Rough figures, taken from calculations and perturbed at random.

Applied to a vacancy–P defect pair (VN–PN) in Ga1 N1, approximate HSE gives the complex binding energy (isolated defects minus complex) for neutral defects as about 0.7 eV.
What does approximate r2SCAN+rVV10 give for the work of separation of the P-4m2 Si3Ge(112) [diamond structure (110)]/I4/m CsAgO(110) interface? about 0.49 J/m2.
Within approximate HSE, the (5+/6+) CTL below the CBM for La on Zr's site next to N on O's site in monoclinic ZrO2 (P21/c) (remark: the host may rearrange around La_Zr–N_O(+6); La_Zr–N_O(+6) may not be converged; the host may rearrange around La_Zr–N_O(+5); La_Zr–N_O(+5) may not be converged) comes to 4.82 eV.
In this work, the conduction-band offset (second layer minus the first layer) for the β-Al0.25In0.25Ga1.5O3/β-Al1.5In0.25Ga0.25O3 heterojunction, (001) orientation, at the in-plane lattice constant of β-Ga2O3 at the approximate dielectric-dependent hybrid+SOC level is about 0.79 eV.
Next is the Ru(10-11) GB with C_i at site 3, where approximate r²SCAN puts the segregation energy normalized by the number of defects at -0.46 eV.
The energy of the Si-site substitutional defect in the first atomic layer on the Si0.75Ge0.25 side, relative to the primary interface site obtained with approximate HSE for an interfacial Mg_Ge or Mg_Si defect in the Si0.75Ge0.25/Si(110) heterostructure (1.19×10¹⁴ per cm²) (remark: another sort of site lies lower; the alloy is an ordered stand-in) is about 0.06 eV.
The table lists the approximate HSE06+SOC conduction-band offset (second layer minus the first layer) for the InP/In0.6875Ga0.3125As0.6875P0.3125 heterojunction, (001) orientation, at the in-plane lattice constant of InP as -0.61 eV.
For the Ir Σ11(113) grain boundary with N at interstitial site 3, the segregation energy normalized by the number of defects expected from approximate r²SCAN is -1.09 eV.
We consider a Zn–Bi defect pair (ZnSi–BiSi) in Si, for which the approximate HSE complex binding energy (isolated defects minus complex) for neutral defects is about 1.69 eV.
In the case of the MgSe1−xTex (x = 0.1875)/AlP1−xSbx (x = 0.875) heterojunction, (110) orientation, at the in-plane lattice constant of GaSb, the valence-band offset (first layer minus the second layer) from approximate HSE06+SOC is -1.7 eV.
Approximate HSE puts the complex binding energy (isolated defects minus complex) for neutral defects for a Pt–As defect pair (PtSi–AsSi) in Si at 1.26 eV.
The approximate HSE result for the energy at the Ge site in bulk Si0.5Ge0.5 relative to the main interface site of an interfacial N_Ge or N_Si defect in the Si0.5Ge0.5/Si(111) heterostructure (1.95×10¹⁴ per cm²) (remark: another sort of site lies lower; the alloy is an ordered stand-in) is 0.34 eV.
We consider H as an interstitial at the interface of Si0.5Ge0.5 on Si(001) (1.69×10¹⁴ per cm²) (remark: the alloy is an ordered stand-in), for which the approximate HSE segregation energy from bulk Si is about 0.06 eV.
Note that the approximate r2SCAN+rVV10 with HSE06 band edges valence-band offset (bottom layer minus the top layer) for a vertical HfS3/WSSe heterostructure of monolayers (remark: this method failed a lab check: barrier for holes) is 1.87 eV.
The work of separation obtained with approximate r2SCAN+rVV10 for the Fm-3m MgO(100)/P42/nmc ZrO2(001) interface is about 0.66 J/m2.
What does approximate HSE give for the complex binding energy (isolated defects minus complex) for neutral defects of a Ge–Al defect pair (GeZr–AlZr) in baddeleyite (ZrO2)? about 0.30 eV.
Method: approximate r²SCAN; property: energy to transfer the dopant from the InP interior to the interface; structure: the Cd-for-Ga or Cd-for-In substitution at the heterointerface of In0.5Ga0.5As on (001)-oriented InP (0.72×10¹⁴ per cm²); value: -0.15 eV.
As for a Mg–C defect pair (MgHf–CO) in ordered Hf0.5Zr0.5O2 (Pc, an ordered alloy), the metastable (4-/3-) CTL above the VBM with approximate HSE comes out at about 3.53 eV.
